According to ML-DFT-r2SCAN, a pair of Ir_Si and Si_Ir antisite defects in tetragonal SiIr5 (space group P4/mmm) (charge: 0) has a total energy change on exchanging the positions of two nearby atoms of 0.86 eV.

According to ML-DFT-r2SCAN, a pair of Al_Pd and Pd_Al antisite defects in cubic PdAl2 (space group Fm-3m) (charge: 0) has a total energy change on exchanging the positions of two nearby atoms of 2.15 eV.

At the ML-DFT-r2SCAN level, a pair of Ta_Si and Si_Ta antisite defects in tetragonal TaSiGe (space group P4/nmm) (charge: 0) shows a total energy change on exchanging the positions of two nearby atoms of 3.75 eV.

According to ML-DFT-r2SCAN, Ti and Sr on each other's sites in RaSr3Ti4O12 (space group P-3m1) (charge: 0) has a total energy change on exchanging the positions of two nearby atoms of 4.37 eV.

At the ML-r2SCAN+rVV10 level, a pair of Bi_Te and Te_Bi antisite defects in rhombohedral Bi2Te2O (space group R-3m) (charge: 0) shows a total energy change on exchanging the positions of two nearby atoms of 1.71 eV.

At the ML-DFT-r2SCAN level, a pair of Zn_Y and Y_Zn antisite defects in orthorhombic Y2ZnGeO6 (space group Ibca) (charge: 0) shows a total energy change on exchanging the positions of two nearby atoms of 1.13 eV.

At the ML-DFT-r2SCAN level, a pair of Ti_Zr and Zr_Ti antisite defects in rhombohedral Zr3Ti2C5 (space group R-3m) (charge: 0) shows a total energy change on exchanging the positions of two nearby atoms of 0.05 eV.

According to ML-DFT-r2SCAN, Al and Ru on each other's sites in LaRu2Al20 (space group Fd-3m) (charge: 0) has a total energy change on exchanging the positions of two nearby atoms of 1.89 eV.

According to ML-DFT-r2SCAN, Ga and Pd on each other's sites in EuPdGa3 (space group Cmcm) (charge: 0) has a total energy change on exchanging the positions of two nearby atoms of 0.55 eV.

At the ML-DFT-r2SCAN level, a pair of Nb_Sn and Sn_Nb antisite defects in cubic NbFe4Sn (space group F-43m) (charge: 0) shows a total energy change on exchanging the positions of two nearby atoms of 0.71 eV.

According to ML-r2SCAN+rVV10, a pair of Nb_Y and Y_Nb antisite defects in orthorhombic Y3NbSe2 (space group Ibam) (charge: 0) has a total energy change on exchanging the positions of two nearby atoms of 2.53 eV.

According to ML-DFT-r2SCAN, a pair of Ta_Ni and Ni_Ta antisite defects in orthorhombic TaNi2 (space group Immm) (charge: 0) has a total energy change on exchanging the positions of two nearby atoms of 2.18 eV.

According to ML-DFT-r2SCAN, C and Sb on each other's sites in Ho9CSb5O4 (space group P4/n) (charge: 0) has a total energy change on exchanging the positions of two nearby atoms of 3.02 eV.

At the ML-DFT-r2SCAN level, a pair of Au_Mn and Mn_Au antisite defects in hexagonal MgAuMn (space group P-62m) (charge: 0) shows a total energy change on exchanging the positions of two nearby atoms of 0.47 eV.

According to ML-DFT-r2SCAN, As and Al on each other's sites in Al5In7As10P2 (space group P-4m2) (charge: 0) has a total energy change on exchanging the positions of two nearby atoms of 2.69 eV.

According to ML-DFT-r2SCAN, Fe and Mn on each other's sites in Ag2Mn3Fe (space group R-3m) (charge: 0) has a total energy change on exchanging the positions of two nearby atoms of -0.06 eV.

According to ML-DFT-r2SCAN, a pair of C_N and N_C antisite defects in orthorhombic AcC6N9 (space group Cmcm) (charge: 0) has a total energy change on exchanging the positions of two nearby atoms of 1.89 eV.

At the ML-r2SCAN+rVV10 level, a pair of Mo_W and W_Mo antisite defects in hexagonal W7MoS16 (space group P-6m2) (charge: 0) shows a total energy change on exchanging the positions of two nearby atoms of -0.09 eV.

According to ML-DFT-r2SCAN, a pair of Li_Sb and Sb_Li antisite defects in rhombohedral Li7SbO6 (space group R3) (charge: 0) has a total energy change on exchanging the positions of two nearby atoms of 3.04 eV.

According to ML-r2SCAN+rVV10, a pair of Sc_Te and Te_Sc antisite defects in monoclinic CuMgScTe3 (space group P21/m) (charge: 0) has a total energy change on exchanging the positions of two nearby atoms of 5.30 eV.

At the ML-DFT-r2SCAN level, a pair of F_As and As_F antisite defects in triclinic K3Hf2AsS4BrF5 (space group P-1) (charge: 0) shows a total energy change on exchanging the positions of two nearby atoms of 2.77 eV.

According to ML-DFT-r2SCAN, a pair of Sn_Ag and Ag_Sn antisite defects in orthorhombic Ba15Li3Ag10Sn3 (space group Imm2) (charge: 0) has a total energy change on exchanging the positions of two nearby atoms of 0.10 eV.

According to ML-DFT-r2SCAN, a pair of Ta_Zn and Zn_Ta antisite defects in orthorhombic Zn3Ta2O8 (space group Cmce) (charge: 0) has a total energy change on exchanging the positions of two nearby atoms of 1.86 eV.

According to ML-DFT-r2SCAN, a pair of Ba_Zr and Zr_Ba antisite defects in rhombohedral BaZrO3 (space group R-3) (charge: 0) has a total energy change on exchanging the positions of two nearby atoms of 3.27 eV.